ML estimates (not calculations)

When UO2I2 (space group Pnma) is calculated with ML-DFT (r2SCAN), the mh* is 1.3 mₑ. We ran ML-DFT (r2SCAN) on Sr2Ce3O8 (space group C2/m) and found that its mh* is 4 mₑ. When Ba3Al3In4F27 (space group Pnma) is calculated with ML-DFT (r2SCAN), the mh* is 30 mₑ. We ran ML-DFT (r2SCAN) on Ac2H4Se (space group R-3m) and found that its mh* is 0.8 mₑ. When K4Mg3TiV4Bi4O24 (space group P-1) is calculated with ML-DFT (r2SCAN), the mh* is 11 mₑ. When Al2SeS4 (space group P-3) is calculated with ML-DFT (r2SCAN), the mh* is 1.9 mₑ. When LiYCeO4 (space group Imma) is calculated with ML-DFT (r2SCAN), the mh* is 2.8 mₑ. We ran ML-r²SCAN+rVV10 on K3BP2 (space group Pbam) and found that its mh* is 1.8 mₑ. When KTl2VTe4 (space group I-42m) is calculated with ML-r²SCAN+rVV10, the mh* is 0.7 mₑ. We ran ML-r²SCAN+rVV10 on Ag2CdGeTe4 (space group Pbca) and found that its mh* is 0.6 mₑ. We ran ML-DFT (r2SCAN) on CaLa2H8 (space group Immm) and found that its mh* is 0.5 mₑ. We ran ML-DFT (r2SCAN) on Rb4CrF10 (space group P6_3/mmc) and found that its mh* is 11 mₑ. We ran ML-DFT (r2SCAN) on B7AsP6 (space group P2) and found that its mh* is 0.4 mₑ. When CsSe3 (space group P-421m) is calculated with ML-r²SCAN+rVV10, the mh* is 2.8 mₑ. We ran ML-DFT (r2SCAN) on Cs4Bi2O5 (space group Cm) and found that its mh* is 8 mₑ. When C6H6N4S4 (space group C2/c) is calculated with ML-r²SCAN+rVV10, the mh* is 5 mₑ. We ran ML-r²SCAN+U on Mg5Fe11CoO22 (space group Fd-3m) and found that its mh* is 3.1 mₑ. We ran ML-r²SCAN+U on Zr4MnCoO8 (space group Ama2) and found that its mh* is 5 mₑ. We ran ML-r²SCAN+rVV10 on BaIr2ZnTe4 (space group I222) and found that its mh* is 0.7 mₑ. When SrHgTe2 (space group Cmcm) is calculated with ML-r²SCAN+rVV10, the mh* is 0.5 mₑ. When Y2CoAlO6 (space group P2_1/c) is calculated with ML-r²SCAN+U, the mh* is 5 mₑ. We ran ML-r²SCAN+U on Cu2V3O8 (space group C2/m) and found that its mh* is 3 mₑ. We ran ML-r²SCAN+rVV10 on TlOsH2Br8 (space group I222) and found that its mh* is 2.7 mₑ. We ran ML-r²SCAN+rVV10 on Rb2TaOBr5 (space group I4mm) and found that its mh* is 1.5 mₑ. When YGaI4 (space group C2/m) is calculated with ML-r²SCAN+rVV10, the mh* is 0.5 mₑ. We ran ML-r²SCAN+rVV10 on C11H13ClN2O (space group P-1) and found that its mh* is 9 mₑ. When BaNd2CuO5 (space group Pnma) is calculated with ML-DFT (r2SCAN), the mh* is 16 mₑ. When Zn2SiTe4 (space group I-42m) is calculated with ML-r²SCAN+rVV10, the mh* is 0.5 mₑ. We ran ML-DFT (r2SCAN) on NaLi5MgTe4 (space group C2/c) and found that its mh* is 1.0 mₑ. We ran ML-r²SCAN+rVV10 on PbFCl (space group Pnma) and found that its mh* is 2.3 mₑ. When Cs2PbBr6 (space group Fm-3m) is calculated with ML-r²SCAN+rVV10, the mh* is 1.7 mₑ. We ran ML-r²SCAN+rVV10 on Hg2Br3F (space group C2/m) and found that its mh* is 2.2 mₑ.